Rough figures, taken from calculations and perturbed at random

When the $\mathrm{Ca_{Zr}}$-$\mathrm{Mg_{Zr}}$ complex in baddeleyite (ZrO$_2$) is calculated with approximate HSE06 (remark: the host may rearrange around Ca_Zr–Mg_Zr(-2)), the E$_{bind}$ ($\mathrm{Ca_{Zr}}^{2-}$ + $\mathrm{Mg_{Zr}}^{0}$ ⇌ ($\mathrm{Ca_{Zr}}$–$\mathrm{Mg_{Zr}}$)$^{2-}$, energy cost of separating the pair) is 0.82 eV.

We ran approximate HSE06 on the $\mathrm{Be_{Ga}}$-$\mathrm{F_{i}}$ complex in hexagonal GaN (remark: Be_Ga–F_i can rearrange into a lower defect; F_i can rearrange into a lower defect) and found that its E$_{bind}$ ($\mathrm{Be_{Ga}}^{-}$ + $\mathrm{F_{i}}^{+}$ ⇌ ($\mathrm{Be_{Ga}}$–$\mathrm{F_{i}}$)$^{0}$, energy cost of separating the pair) is 1.91 eV.

When the $\mathrm{Ca_{Al}}$-$\mathrm{Zn_{Al}}$ complex in wurtzite AlN (P6$_3$mc, #186) is calculated with approximate HSE06, the E$_{bind}$ ($\mathrm{Ca_{Al}}^{0}$ + $\mathrm{Zn_{Al}}^{0}$ ⇌ ($\mathrm{Ca_{Al}}$–$\mathrm{Zn_{Al}}$)$^{0}$, energy cost of separating the pair) is 0.8 eV.

When Al on Mg's site next to F on O's site in MgO (Fm-3m) is calculated with approximate HSE06, the E$_{bind}$ ($\mathrm{Al_{Mg}}^{+}$ + $\mathrm{F_{O}}^{+}$ ⇌ ($\mathrm{Al_{Mg}}$–$\mathrm{F_{O}}$)$^{2+}$, energy cost of separating the pair) is -0.69 eV.

We ran approximate HSE06 on N on O's site next to a vacancy of O in HfO2 (Pca21) (remark: a level of N_O–v_O may be missing) and found that its E$_{bind}$ ($\mathrm{N_{O}}^{-}$ + $\mathrm{V_{O}}^{2-}$ ⇌ ($\mathrm{N_{O}}$–$\mathrm{V_{O}}$)$^{3-}$, energy cost of separating the pair) is -0.4 eV.

We ran approximate HSE06 on S on the C site next to vanadium on the Si site in 4H-SiC and found that its E$_{bind}$ ($\mathrm{S_{C}}^{2+}$ + $\mathrm{vanadium_{Si}}^{0}$ ⇌ ($\mathrm{S_{C}}$–$\mathrm{vanadium_{Si}}$)$^{2+}$, energy cost of separating the pair) is 1.26 eV.

We ran approximate HSE06 on the $\mathrm{P_{Ge}}$-$\mathrm{P_{Ge}}$ complex in diamond-cubic Ge (Fd-3m, #227) and found that its E$_{bind}$ ($\mathrm{P_{Ge}}^{+}$ + $\mathrm{P_{Ge}}^{+}$ + 2 e⁻ ⇌ ($\mathrm{P_{Ge}}$–$\mathrm{P_{Ge}}$)$^{0}$, energy cost of separating the pair) is 0.1 eV.

We ran approximate HSE06 on the $\mathrm{Mg_{Hf}}$-$\mathrm{W_{Hf}}$ complex in monoclinic ordered Hf$_{0.5}$Zr$_{0.5}$O$_2$ (Pc, #7) (alloy with ordered site occupancy) and found that its E$_{bind}$ ($\mathrm{Mg_{Hf}}^{2-}$ + $\mathrm{W_{Hf}}^{2+}$ ⇌ ($\mathrm{Mg_{Hf}}$–$\mathrm{W_{Hf}}$)$^{0}$, energy cost of separating the pair) is 1 eV.

When Te on P's site next to Zn on Ga's site in zinc-blende GaP (F-43m) is calculated with approximate HSE06, the E$_{bind}$ ($\mathrm{Te_{P}}^{+}$ + $\mathrm{Zn_{Ga}}^{-}$ ⇌ ($\mathrm{Te_{P}}$–$\mathrm{Zn_{Ga}}$)$^{0}$, energy cost of separating the pair) is 0.71 eV.

We ran approximate HSE06 on Si on La's site next to interstitial H in hexagonal La2O3 (P-3m1) and found that its E$_{bind}$ ($\mathrm{Si_{La}}^{-}$ + $\mathrm{H_{i}}^{-}$ ⇌ ($\mathrm{Si_{La}}$–$\mathrm{H_{i}}$)$^{2-}$, energy cost of separating the pair) is 0.12 eV.

When B on N's site next to Be on B's site in h-BN (P63/mmc) is calculated with approximate HSE06, the E$_{bind}$ (neutral pair from neutral constituents, energy cost of separating the pair) is 2.27 eV.

When the $\mathrm{Al_{Ga}}$-$\mathrm{Li_{Ga}}$ complex in monoclinic Ga$_2$O$_3$ is calculated with approximate HSE06, the E$_{bind}$ (Fermi level at the host's own trapped hole's level, energy cost of separating the pair) is 0.13 eV.

When the $\mathrm{C_{Si}}$-$\mathrm{N_{i}}$ complex in diamond cubic Si is calculated with approximate HSE06, the E$_{bind}$ (neutral pair from neutral constituents, energy cost of separating the pair) is 0.71 eV.

We ran approximate HSE06 on the $\mathrm{F_{O}}$-$\mathrm{N_{O}}$ complex in rutile SnO$_2$ and found that its E$_{bind}$ (neutral pair from neutral constituents, energy cost of separating the pair) is 0.74 eV.

When the $\mathrm{B_{Be}}$-$\mathrm{V_{O}}$ complex in wurtzite BeO (P6$_3$mc, #186) is calculated with approximate HSE06 (remark: B_Be–v_O can rearrange into a lower defect), the E$_{bind}$ ($\mathrm{B_{Be}}^{-}$ + $\mathrm{V_{O}}^{0}$ ⇌ ($\mathrm{B_{Be}}$–$\mathrm{V_{O}}$)$^{-}$, energy cost of separating the pair) is 1.02 eV.

We ran approximate HSE06 on the $\mathrm{Ga_{As}}$-$\mathrm{H_{i}}$ complex in ZB GaAs and found that its E$_{bind}$ (p-type limit, E$_F$ = E$_v$, energy cost of separating the pair) is 0.92 eV.

When the $\mathrm{S_{C}}$-$\mathrm{Si_{C}}$ complex in cubic diamond (C) is calculated with approximate HSE06, the E$_{bind}$ ($\mathrm{S_{C}}^{2+}$ + $\mathrm{Si_{C}}^{0}$ ⇌ ($\mathrm{S_{C}}$–$\mathrm{Si_{C}}$)$^{2+}$, energy cost of separating the pair) is -0.38 eV.

When the $\mathrm{N_{O}}$-$\mathrm{P_{Si}}$ complex in alpha-quartz SiO$_2$ (P3$_2$21, #154) is calculated with approximate HSE06, the E$_{bind}$ ($\mathrm{N_{O}}^{0}$ + $\mathrm{P_{Si}}^{+}$ ⇌ ($\mathrm{N_{O}}$–$\mathrm{P_{Si}}$)$^{+}$, energy cost of separating the pair) is 0.25 eV.

When the $\mathrm{N_{O}}$-$\mathrm{H_{i}}$ complex in cubic Y$_2$O$_3$ is calculated with approximate HSE06 (remark: the host may rearrange around N_O–H_i(+5); N_O–H_i(+5) may not be converged), the E$_{bind}$ (Fermi level at the host's own trapped hole's level, energy cost of separating the pair) is -1.04 eV.

When C on Al's site next to interstitial O in alpha-Al2O3 (R-3c) is calculated with approximate HSE06 (remark: some electrons of C_Al–O_i(-5) may be the host's own; C_Al–O_i(-5) may not be converged; the host may rearrange around C_Al(-3)), the E$_{bind}$ ($\mathrm{C_{Al}}^{3-}$ + $\mathrm{O_{i}}^{2-}$ ⇌ ($\mathrm{C_{Al}}$–$\mathrm{O_{i}}$)$^{5-}$, energy cost of separating the pair) is 0.29 eV.

We ran approximate HSE06 on C on O's site next to Ti on In's site in bixbyite In2O3 (Ia-3) and found that its E$_{bind}$ ($\mathrm{C_{O}}^{2+}$ + $\mathrm{Ti_{In}}^{+}$ + e⁻ ⇌ ($\mathrm{C_{O}}$–$\mathrm{Ti_{In}}$)$^{2+}$, energy cost of separating the pair) is 0.24 eV.

We ran approximate HSE06 on the $\mathrm{Te_{Sb}}$-$\mathrm{H_{i}}$ complex in zinc-blende GaSb (F-43m, #216) (remark: the host may rearrange around Te_Sb–H_i(0)) and found that its E$_{bind}$ (neutral pair from neutral constituents, energy cost of separating the pair) is 1.18 eV.

We ran approximate HSE06 on the $\mathrm{Hf_{Ge}}$-$\mathrm{V_{O}}$ complex in α-quartz GeO$_2$ and found that its E$_{bind}$ (neutral pair from neutral constituents, energy cost of separating the pair) is -0.86 eV.

When the $\mathrm{In_{Sn}}$-$\mathrm{In_{Sn}}$ complex in α-SnO is calculated with approximate HSE06, the E$_{bind}$ ($\mathrm{In_{Sn}}^{-}$ + $\mathrm{In_{Sn}}^{-}$ ⇌ ($\mathrm{In_{Sn}}$–$\mathrm{In_{Sn}}$)$^{2-}$, energy cost of separating the pair) is -0.17 eV.

When the $\mathrm{Sn_{Zn}}$-$\mathrm{Sn_{Zn}}$ complex in wurtzite ZnO (P6$_3$mc, #186) is calculated with approximate HSE06, the E$_{bind}$ (neutral pair from neutral constituents, energy cost of separating the pair) is 0.81 eV.

We ran approximate HSE06 on the $\mathrm{O_{S}}$-$\mathrm{P_{S}}$ complex in 2H-MoS$_2$ (P6$_3$/mmc, #194) and found that its E$_{bind}$ ($\mathrm{O_{S}}^{0}$ + $\mathrm{P_{S}}^{-}$ + h⁺ ⇌ ($\mathrm{O_{S}}$–$\mathrm{P_{S}}$)$^{0}$, energy cost of separating the pair) is 0.24 eV.

When the $\mathrm{Ag_{Cd}}$-$\mathrm{As_{Te}}$ complex in sphalerite-type CdTe is calculated with approximate HSE06 (remark: the host may rearrange around As_Te(+1)), the E$_{bind}$ ($\mathrm{Ag_{Cd}}^{0}$ + $\mathrm{As_{Te}}^{+}$ + h⁺ ⇌ ($\mathrm{Ag_{Cd}}$–$\mathrm{As_{Te}}$)$^{2+}$, energy cost of separating the pair) is 0.93 eV.